README: all listed values are machine-learned estimates of what the stated method would give and should not be cited as calculations or measurements. Some random noise has been added.

With exchange and correlation described by ML-predicted r²SCAN, the interfacial segregation energy for aluminum occupying one Si site placed at the SiO₂-on-SiGe₃(001) interface (remark: an idealized interface; a learned potential made the glass) is -0.5 eV.
Here the dopant segregation energy (best interface site relative to the semiconductor interior, negative if the interface is preferred) for the nitrogen-on-Si substitution at the interface between Hf₅Ge₃ and Si(111) (remark: an idealized interface) is given by ML-predicted r²SCAN as -3.8 eV.
Our ML-predicted r²SCAN estimate of the segregation energy per atom (most stable interface position minus a position inside the semiconductor) for substitutional zinc on the Si site at the junction of Zr₅Ge₃ (Mn5Si3 type) and SiGe(110) (remark: an idealized interface) is about -1.1 eV.
For an interstitial ruthenium atom at the interface of Ni₂Si on Ge(001) (remark: an idealized interface), the interfacial dopant segregation energy expected from ML-predicted r²SCAN is -2.2 eV.
The ML-predicted r²SCAN number for the dopant segregation energy (positive if the dopant prefers the semiconductor interior to every interface site) of the B_Si substitutional defect placed at the PdAs₂-on-Si(001) interface (remark: an idealized interface) is -0.8 eV.
If you need the interface segregation energy for Re on Ge(110) with nitrogen occupying one Ge site at the interface (remark: an idealized interface), ML-predicted r²SCAN gives -3.3 eV.
According to ML-predicted r²SCAN, the interface segregation energy for zinc substituting for Ge at the buried interface of Pt₃Si-covered Ge(111) (remark: an idealized interface) equals about -0.54 eV.
The entry for a substitutional arsenic atom at the interface of ScGe on SiGe(001) (remark: an idealized interface) records the ML-predicted r²SCAN dopant segregation energy as about -0.1 eV.
Property: segregation energy; system: the CoSi₂/Ge(001) interface with interstitial sodium (remark: an idealized interface); ML-predicted r²SCAN value: about -1.7 eV.
Modelling one aluminum atom in place of a host Si atom at the interface that SiGe(001) forms with Mg (remark: an idealized interface) with ML-predicted r²SCAN, one finds that the minimum segregation energy (interface minus semiconductor interior, at the most favourable site) is -1.40 eV.
For phosphorus at a site normally held by Ge at the junction of Hf₃Si₂ (U3Si2 type) and Ge(111) (remark: an idealized interface), we find the ML-predicted r²SCAN segregation energy to be -2.0 eV.
Evaluating the bulk-to-interface transfer energy (dopant energy at the best interface site minus that in the semiconductor) for the indium-on-Si substitution at the interface between ScB₂ and Si(001) (remark: an idealized interface) with ML-predicted r²SCAN gives -1.3 eV.
This section concerns beryllium on a host lattice site at the Ge(111) face beneath a layer of VSi₂ (remark: an idealized interface), whose segregation energy (best interface site versus semiconductor bulk, negative values favour pile-up) in ML-predicted r²SCAN is -0.5 eV.
For the dopant segregation energy (positive if the dopant prefers the semiconductor interior to every interface site) of aluminum at an interstitial site where PtSn meets Si(110) (remark: an idealized interface), ML-predicted r²SCAN yields about -2.13 eV.
Modelling phosphorus on the Si sublattice at the buried interface of YSn₃-covered SiGe(001) (remark: an idealized interface) with ML-predicted r²SCAN, one finds that the segregation energy (dopant energy at the best interface site minus that inside the semiconductor) is -1.0 eV.
The ML-predicted r²SCAN prediction for the segregation energy (dopant energy at the best interface site minus that inside the semiconductor) of an extra tantalum atom between lattice sites where Nb₂Se₃ meets Si(110) (remark: an idealized interface) is -1.3 eV.
With ML-predicted r²SCAN, the best-site segregation energy for one phosphorus atom in place of a host Si atom sitting between the Zr₅Pb₃ (relaxed from COD 1522609) film and the Si(001) surface (remark: an idealized interface) is -1.19 eV.
